formula, space group, case, theory, remark, result
Mg3Mn9Rh4, Pm, (001) slab, ML-DFT-r2SCAN, -, workfunction 3.8 eV
crystalline AlY/a-HfO2 stack, -, -, ML-DFT-r2SCAN, a learned potential made the glass, unrelaxed work of separation 3.2 J m⁻²
glassy 49.2CaO–39.1SiO2–11.7Al2O3 (mol%), -, -, ML-DFT-r2SCAN, a learned potential made the glass, dielectric constant κ (static) 9
SrZr4Se8, R-3m, -, ML-r2SCAN+rVV10, -, shear modulus μ 26 GPa
Ta2Rh9Zn, P4/mmm, (102) surface, ML-DFT-r2SCAN, -, surface formation energy 2.5 J m⁻²
1L-SnS2 on a PtTe2 electrode, -, -, ML-r2SCAN+rVV10, -, unrelaxed work of separation W_sep 0.3 J m⁻²
Sr23BeGe4O32, Cm, -, ML-DFT-PBEsol, -, bulk modulus K 78 GPa
CaF2, Pnma, Co on Ca's site, ML-r2SCAN with HSE06 band edges, further charges may be stable, (+/0) thermodynamic transition level above the valence band edge 3.2 eV
amorphous Ge0.7Ti0.3O2 on InGaAs2, -, -, ML-r2SCAN with hybrid band edges, a learned potential made the glass; this method failed a lab check, ΔEc (Ge0.7Ti0.3O2 relative to InGaAs2) 2.1 eV
Sc6Zn5Ga, Cmmm, -, ML-DFT-r2SCAN, -, estimated electronic band gap 0.0 eV
strontium pyrotantalate, Cmc21, "(010) slab, from the bulk band edges", ML-DFT-r2SCAN, -, VBM depth below vacuum 6.9 eV
barium trimolybdate, P21/c, point defect O_i, ML-DFT-HSE06, further charges may be stable, (+/0) thermodynamic transition level above the valence band edge 1.7 eV
BaAl2Se4, P4/nbm, -, ML-DFT-r2SCAN, -, static k value 8
CsRbSn2As2, P3m1, -, ML-r2SCAN+rVV10, -, estimated electronic band gap 0.5 eV
SrTiO3/PbSnO3 on SrTiO3(001), -, -, an ML model of a dielectric-dependent hybrid + SOC, this method failed a lab check, VBO (SrTiO3 − PbSnO3) -0.3 eV
CaCr2Se4, Fd-3m, (311) slab, ML-DFT-r2SCAN, -, E_ads(O) from r2SCAN 0.1 eV
H5VO4F2, P21, -, ML-DFT-r2SCAN, -, electronic contribution to the dielectric constant 2.8
P2Te3, C2/m, "point defect Sn_P, defect formation energy minimized over growth conditions", ML-r2SCAN+rVV10 with HSE06 band edges, further charges may be stable, defect formation energy with EF halfway between the VBM and CBM 0.4 eV
Ca2AgAuO4, Cmce, point defect Nb_Au, ML-r2SCAN with HSE06 band edges, further charges may be stable, (0/-) thermodynamic transition level above the valence band edge 2.1 eV
"cubic CdTe(110) with a cubic KZnF3(100) overlayer, lattice match 2", -, -, ML-r2SCAN+rVV10 with HSE06 band edges, -, VBO (KZnF3 − CdTe) -3.2 eV
glassy Y12Te47S25Se16, -, -, ML-r2SCAN+rVV10, a learned potential made the glass, mass density 4.9 g cm⁻³
spinel Co3O4(100)/cubic SiGe(110) interface, -, -, ML-r2SCAN+rVV10, this method failed a lab check, work of interfacial separation 3.0 J m⁻²
tetragonal Y2BiO2(101)/tetragonal Ba3TiS5(001) interface, -, -, ML-r2SCAN+rVV10, this method failed a lab check, work of interfacial separation 0.9 J m⁻²
V12GaSn3, Pmmm, -, ML-DFT-r2SCAN, -, shear modulus μ 63 GPa